Crystal  Symmetry  Case  Theory  Remark  Result
Bi₃InO₆  R3̄, no. 148  Fe_In center, in the growth that favours it most  ML-r²SCAN with HSE06 band edges  further charges may be stable  midgap formation energy 0.01 eV
As₄CdTeZn₂  I4̄, no. 82  v_As center, in the growth that favours it most  ML-r²SCAN+rVV10 with HSE06 band edges  further charges may be stable  midgap formation energy 1.67 eV
GaP₃Si  Pbam, no. 55  C_P center, in the growth that favours it most  ML-r²SCAN with HSE06 band edges  further charges may be stable  midgap formation energy 1.88 eV
Cd₂HgSeTe₂  Cmc2₁, no. 36  N_Te center, in the growth that favours it most  ML-r²SCAN+rVV10 with HSE06 band edges  further charges may be stable  midgap formation energy 3.90 eV
thorium nitride iodide (ThNI)  P4/nmm, no. 129  Sb_Th center, in the growth that favours it most  ML-r²SCAN+rVV10 with HSE06 band edges  further charges may be stable  midgap formation energy 1.95 eV
bismuth telluride (Bi₂Te₃)  C2/m, no. 12  Fᵢ center, in the growth that favours it most  ML-r²SCAN+rVV10 with HSE06 band edges  further charges may be stable  midgap formation energy 0.78 eV
SrY2O4  Pnma  F on O's site, in the growth that favours it most  ML-r²SCAN with HSE06 band edges  further charges may be stable  midgap formation energy -1.03 eV
La3BeAlS7  P63  P on S's site, in the growth that favours it most  ML-r²SCAN with HSE06 band edges  further charges may be stable  midgap formation energy 1.12 eV
MgAl3Cd2Si3Sb2P7  R-3m  Cd on Si's site, in the growth that favours it most  ML-r²SCAN with HSE06 band edges  further charges may be stable  midgap formation energy 1.16 eV
CuGaSe₄Zn₂  I4̄2m, no. 121  v_Cu center, in the growth that favours it most  ML-r²SCAN with HSE06 band edges  further charges may be stable  midgap formation energy -0.13 eV
C14H18N4O2  P-1  interstitial H  an ML model of the study of a defect (r²SCAN, against HSE06's band edges)  further charges may be stable  defect formation energy at mid-gap under the most favorable growth conditions 1.36 eV
LiS₄TlY₂  Cmcm, no. 63  Tl_S center, in the growth that favours it most  ML-r²SCAN with HSE06 band edges  further charges may be stable  midgap formation energy 2.43 eV